Estimates for ideal, clean interfaces

ML-r2SCAN+rVV10 predicts that hexagonal Tm (101̄0)/K2NiF4-type Ba₂ZrS₄ (001) (remark: this method failed a lab check: work of separation) has a work of separation of 1.32 J/m^2.
ML-r2SCAN+rVV10 predicts that cubic TmAu (110)/α-GaF₃ (101̄4) (remark: this method failed a lab check: work of separation) has a work of separation of 2.38 J/m^2.
ML-r2SCAN+rVV10 gives Pmmn TaNi3(010) on R-3m HgIn(11-20) a work of separation of 3.19 J/m^2.
ML-r2SCAN+rVV10 gives tetragonal Ti₄O₅ (100)/cubic ScPdSb (100) (remark: this method failed a lab check: work of separation) a work of separation of 1.83 J/m^2.
ML-r2SCAN+rVV10 predicts that P63/mmc V2GaC(0001) on I4/mmm RbAgO(110) (remark: this method failed a lab check: work of separation) has a work of separation of 3.12 J/m^2.
ML-r2SCAN+rVV10 gives Fm-3m YH2(111) on P63/mmc Ta2AlC(0001) a work of separation of 2.59 J/m^2.
ML-r2SCAN+rVV10 predicts that I-42d ZnCN2(110) on P-3m1 Nd2O3(0001) has a work of separation of 1 J/m^2.
ML-r2SCAN+rVV10 gives cubic YMg (100)/FeB-type ZrGe (010) a work of separation of 2.32 J/m^2.